Surrogate-model predictions

Within surrogate hybrid DFT (HSE06), the Ga–Li complex (Ga_Hf–Li_Hf) in monoclinic HZO (HfZrO4) [No. 7] (long-range-ordered alloy) is found to have a binding energy E_b for Ga_Hf[0] + Li_Hf[0] ⇌ (Ga_Hf-Li_Hf)[0] (energy cost of separating the pair) of 1.18 eV.

The As–Sr complex (As_O–Sr_Mg) in periclase (magnesium oxide) was studied in surrogate hybrid DFT (HSE06), where its binding energy E_b for p-type limit, E_F = E_v (energy cost of separating the pair) equals 0.49 eV.

Within surrogate hybrid DFT (HSE06), the Ni–H complex (Ni_Sn–H_i) in rutile tin dioxide [No. 136] is found to have a binding energy E_b for E_F = E_v + E_g/2 (energy cost of separating the pair) of 1.22 eV.

P on Hf's site next to S on O's site in monoclinic HfO2 [P21/c] was studied in ML-hybrid DFT (HSE06), where its binding energy E_b for P_Hf[3-] + S_O[0] ⇌ (P_Hf-S_O)[3-] (energy cost of separating the pair) equals 1.52 eV.

Within surrogate hybrid DFT (HSE06), Cd on Si's site next to F on O's site in α-quartz SiO2 [P3221] is found to have a binding energy E_b for Cd_Si[2-] + F_O[+] ⇌ (Cd_Si-F_O)[-] (energy cost of separating the pair) of 4.02 eV.

The Re–Mn complex (Re_Si–Mn_i) in zircon-type hafnium silicate was studied in ML-predicted hybrid DFT (HSE06), where its binding energy E_b for E_F = E_v + E_g/2 (energy cost of separating the pair) equals 0.51 eV.

The Al–K complex (Al_Zn–K_i) in monoclinic IGZO (InGaZnO4) [No. 10] (long-range-ordered alloy) was studied in estimated hybrid DFT (HSE06), where its binding energy E_b for Al_Zn[+] + K_i[+] ⇌ (Al_Zn-K_i)[2+] (energy cost of separating the pair) equals -0.37 eV.

The N–Li complex (N_Si–Li_i) in diamond cubic silicon was studied in estimated hybrid DFT (HSE06), where its binding energy E_b for E_F = E_v + E_g/2 (energy cost of separating the pair) equals 0.88 eV.

The Cd–W complex (Cd_In–W_In) in zinc-blende indium phosphide [No. 216] was studied in ML-estimated hybrid DFT (HSE06), where its binding energy E_b for neutral pair from neutral constituents (energy cost of separating the pair) equals 1.62 eV.

Within estimated hybrid DFT (HSE06), the Fe–O complex (Fe_Si–O_Si) in orthorhombic disilicon dinitride oxide (Si2N2O) [No. 36] is found to have a binding energy E_b for Fe_Si[2-] + O_Si[3-] ⇌ (Fe_Si-O_Si)[5-] (energy cost of separating the pair) of -1.39 eV.

Within ML-estimated hybrid DFT (HSE06), Mg on B's site next to Sn on B's site in BN [F-43m] is found to have a binding energy E_b for Mg_B[-] + Sn_B[+] ⇌ (Mg_B-Sn_B)[0] (energy cost of separating the pair) of 0.6 eV.

Interstitial Li neighboring interstitial vanadium in zinc-blende GeSi (long-range-ordered alloy) was studied in surrogate hybrid DFT (HSE06), where its binding energy E_b for Li_i[+] + vanadium_i[+] ⇌ (Li_i-vanadium_i)[2+] (energy cost of separating the pair) equals 0 eV.

The As–Te complex (As_Mo–Te_S) in molybdenite (molybdenum disulfide) [No. 194] was studied in ML-hybrid DFT (HSE06), where its binding energy E_b for neutral pair from neutral constituents (energy cost of separating the pair) equals 0.29 eV.

Within ML-hybrid DFT (HSE06), the Be–In complex (Be_Al–In_Al) in sapphire (alumina) is found to have a binding energy E_b for Be_Al[+] + In_Al[0] ⇌ (Be_Al-In_Al)[+] (energy cost of separating the pair) of 0.29 eV.

The Zn–Cl complex (Zn_Ti–Cl_i) in rutile titanium dioxide [No. 136] was studied in estimated hybrid DFT (HSE06), where its binding energy E_b for neutral pair from neutral constituents (energy cost of separating the pair) equals 2.03 eV.

Interstitial Be next to interstitial Li in wurtzite GaN [P63mc] was studied in ML-predicted hybrid DFT (HSE06), where its binding energy E_b for Be_i[2+] + Li_i[+] ⇌ (Be_i-Li_i)[3+] (energy cost of separating the pair) equals -0.76 eV.

Within surrogate hybrid DFT (HSE06), the Li–S complex (Li_In–S_O) in bixbyite indium oxide [No. 206] is found to have a binding energy E_b for Li_In[2-] + S_O[2+] ⇌ (Li_In-S_O)[0] (energy cost of separating the pair) of 2.78 eV.

Within ML-estimated hybrid DFT (HSE06), La on Zr's site next to Li on Zr's site in monoclinic ZrO2 [P21/c] is found to have a binding energy E_b for La_Zr[-] + Li_Zr[3-] ⇌ (La_Zr-Li_Zr)[4-] (energy cost of separating the pair) of -0.17 eV.

The Lu–Mn complex (Lu_Al–Mn_i) in 2H-aluminum nitride was studied in ML-estimated hybrid DFT (HSE06), where its binding energy E_b for Lu_Al[0] + Mn_i[3+] ⇌ (Lu_Al-Mn_i)[3+] (energy cost of separating the pair) equals 0.29 eV.

Within ML-hybrid DFT (HSE06), the Hf–Ni complex (Hf_Y–Ni_i) in bixbyite yttrium oxide is found to have a binding energy E_b for Hf_Y[+] + Ni_i[0] ⇌ (Hf_Y-Ni_i)[+] (energy cost of separating the pair) of 0.25 eV.

Within surrogate hybrid DFT (HSE06), the La–Ta complex (La_Zr–Ta_Si) in tetragonal zirconium silicate (ZrSiO4) [No. 141] is found to have a binding energy E_b for E_F = E_v + E_g/2 (energy cost of separating the pair) of 0.43 eV.

The Bi–P complex (Bi_C–P_Si) in 4H-silicon carbide was studied in estimated hybrid DFT (HSE06), where its binding energy E_b for neutral pair from neutral constituents (energy cost of separating the pair) equals 1.94 eV.

The Ag–Cd complex (Ag_Zn–Cd_Zn) in B4 zinc oxide was studied in ML-hybrid DFT (HSE06), where its binding energy E_b for Ag_Zn[0] + Cd_Zn[0] ⇌ (Ag_Zn-Cd_Zn)[0] (energy cost of separating the pair) equals 0.15 eV.

Within estimated hybrid DFT (HSE06), the C–Cr complex (C_In–Cr_i) in CuAu-I ordered As2GaIn [No. 115] (long-range-ordered alloy) is found to have a binding energy E_b for E_F = E_v + E_g/2 (energy cost of separating the pair) of 0.13 eV.

The N–O complex (N_O–O_i) in β-gallium oxide [No. 12] was studied in surrogate hybrid DFT (HSE06), where its binding energy E_b for neutral pair from neutral constituents (energy cost of separating the pair) equals 0.65 eV.

Within estimated hybrid DFT (HSE06), a Te-vacancy complex (Te_Ge–V_Ge) in diamond-cubic germanium [No. 227] is found to have a binding energy E_b for Te_Ge[2+] + V_Ge[-] ⇌ (Te_Ge-V_Ge)[+] (energy cost of separating the pair) of 1.75 eV.

Within ML-hybrid DFT (HSE06), B on C's site next to a vacancy of C in C [Fd-3m] is found to have a binding energy E_b for B_C[-] + V_C[2+] ⇌ (B_C-V_C)[+] (energy cost of separating the pair) of 3.79 eV.

B on Be's site next to Ti on Be's site in wurtzite BeO [P63mc] was studied in ML-hybrid DFT (HSE06), where its binding energy E_b for B_Be[3-] + Ti_Be[0] ⇌ (B_Be-Ti_Be)[3-] (energy cost of separating the pair) equals 1.87 eV.

Within ML-estimated hybrid DFT (HSE06), the Cu–F complex (Cu_i–F_i) in gallium antimonide-I is found to have a binding energy E_b for neutral pair from neutral constituents (energy cost of separating the pair) of 1.15 eV.